Calculated results with some random noise added

compound; space group; case; theory; remark; result
Si2N2O; Cmc21; F on O's site next to O on N's site; approximate HSE06; -; transition level above valence band (+2/0) 2.86 eV
ZrSiO4; I41/amd; La on Zr's site; approximate HSE06; -; transition level above valence band (0/-1) 0.35 eV
monoclinic gallium oxide; -; complex formed by Li substituting for Ga and Sn substituting for Ga; approximate HSE06; -; transition level above valence band (0/-1) 1.25 eV
GaN (gallium nitride); -; complex formed by Fe substituting for Ga and P substituting for N; approximate HSE06; -; transition level above valence band (0/-1) 3.29 eV
InP (indium phosphide); -; complex formed by N substituting for P and a P-on-In antisite defect; approximate HSE06; -; binding energy (positive if they attract) (N_P(0) + P_In(0) → N_P–P_In(0)) 0.8 eV
h-boron nitride; P63/mmc; complex formed by C substituting for N and a missing N atom; approximate HSE06; C_N–v_N(0) has rearranged away from the named sites; binding energy (positive if they attract) (Fermi level at mid-gap) 2.13 eV
ferroelectric orthorhombic hafnium oxide; -; missing O atom; approximate HSE06; -; transition level above valence band (-1/-2) 5.66 eV
diamond (carbon); -; complex formed by a substitutional Sn atom and a C self-interstitial; approximate HSE06; "Sn_C–C_i(0) may not be converged; Sn_C–C_i(-1) may not be converged"; transition level above valence band (0/-1) 3.42 eV
GaAs (gallium arsenide); -; diffusion of interstitial vanadium, 2+ charge state, unpaired electrons: 3; approximate HSE06; -; migration barrier (in all three dimensions) 1.54 eV
4H-silicon carbide; -; complex formed by Ga substituting for Si and O substituting for C; approximate HSE06; -; binding energy (positive if they attract) (between neutral defects) 2.99 eV
GaP (gallium phosphide); -; diffusion of interstitial Sn, neutral charge state; approximate HSE06; -; migration barrier (in all three dimensions) 1.59 eV
β-silicon nitride; P63/m; complex formed by C substituting for Si and Mg substituting for Si; approximate HSE06; the host may rearrange around C_Si–Mg_Si(+1); transition level above valence band (+1/0) 0.23 eV
m-zirconia; -; complex formed by Ta substituting for Zr and an O self-interstitial; approximate HSE06; -; binding energy (positive if they attract) (Ta_Zr(+1) + O_i(+1) → Ta_Zr–O_i(+2)) -0.09 eV
zircon-type hafnium silicate; -; complex formed by a missing O atom and H at an interstitial site; approximate HSE06; the atom fills the vacancy; binding energy (positive if they attract) (v_O(0) + H_i(+1) → v_O–H_i(+1)) 2.28 eV
zinc-blende SiGe; F-43m; vacancy of Ge next to interstitial H, an ordered alloy; approximate HSE06; "v_Ge–H_i(-1) can rearrange into a lower defect; v_Ge–H_i(-2) can rearrange into a lower defect"; transition level above valence band (-1/-2) 0.93 eV
cubic boron arsenide; F-43m; complex formed by Be substituting for B and Si substituting for As; approximate HSE06; -; binding energy (positive if they attract) (Be_B(-1) + Si_As(-1) + h⁺ → Be_B–Si_As(-1)) -0.33 eV
InGaZnO4 (IGZO); P2/m; complex formed by Mg substituting for Zn and a missing Ga atom, an ordered alloy; approximate HSE06; "the host may rearrange around Mg_Zn–v_Ga(0); the host may rearrange around v_Ga(0); v_Ga can rearrange into a lower defect"; binding energy (positive if they attract) (Fermi level at mid-gap) 0.1 eV
rutile (titanium dioxide); -; complex formed by Mg substituting for Ti and Nb substituting for Ti; approximate HSE06; "sensitive to the host's soft mode; the host may rearrange around Mg_Ti–Nb_Ti(+1)"; binding energy (positive if they attract) (Mg_Ti(0) + Nb_Ti(+1) → Mg_Ti–Nb_Ti(+1)) 0.19 eV
GeO2 (germanium dioxide); P42/mnm; diffusion of interstitial P, rutile, 3+ charge state; approximate r²SCAN; -; migration barrier (in all three dimensions) 2.89 eV
Co; P63/mmc; Pt migration by the vacancy mechanism, hcp, on Co's site, paired with a vacancy of Co; approximate r²SCAN; -; migration barrier (in all three dimensions) 0.83 eV
c-indium oxide; -; complex formed by Ga substituting for In and a missing In atom; approximate HSE06; -; binding energy (positive if they attract) (Ga_In(0) + v_In(-1) → Ga_In–v_In(-1)) 0.16 eV
InGaAs2; P-4m2; vanadium migration by the interstitial mechanism, ordered zinc-blende, charge +2, unpaired electrons: 3; approximate r²SCAN; -; migration barrier (within the (0 0 1) plane) 0.87 eV
wurtzite AlN; P63mc; Li on Al's site next to Mg on Al's site; approximate HSE06; -; binding energy (positive if they attract) (Li_Al(0) + Mg_Al(-1) → Li_Al–Mg_Al(-1)) 0.36 eV
rutile SnO2; P42/mnm; Sb on Sn's site next to Ta on Sn's site; approximate HSE06; -; binding energy (positive if they attract) (between neutral defects) -0.02 eV
wurtzite BeO; P63mc; interstitial H next to interstitial H; approximate HSE06; -; transition level above valence band (+2/0) 3.51 eV
Si (silicon); -; complex formed by a substitutional Sn atom and Fe at an interstitial site; approximate HSE06; -; binding energy (positive if they attract) (between neutral defects) -0.64 eV
tetragonal tin monoxide; -; complex formed by H at an interstitial site and H at an interstitial site; approximate HSE06; -; binding energy (positive if they attract) (Fermi level at the conduction band's bottom) 1.44 eV
AlAs; F-43m; Ge migration by the vacancy mechanism, zinc-blende, on Al's site, paired with a vacancy of Al, charge -2; approximate r²SCAN; -; migration barrier (in all three dimensions) 1.88 eV
HfZrO4; Pc; C on O's site next to interstitial H, an ordered alloy; approximate HSE06; -; transition level above valence band (+1/-1) 2.84 eV
θ-alumina; -; complex formed by Mg substituting for Al and Si substituting for Al; approximate HSE06; -; transition level above valence band (+1/0) 0.19 eV
diamond-cubic Ge; Fd-3m; Al on Ge's site next to Ga on Ge's site; approximate HSE06; -; binding energy (positive if they attract) (Fermi level at the conduction band's bottom) -1.06 eV
molybdenite (molybdenum disulfide); P63/mmc; complex formed by F substituting for S and F substituting for S; approximate HSE06; -; binding energy (positive if they attract) (F_S(-1) + F_S(0) → F_S–F_S(-1)) 0.54 eV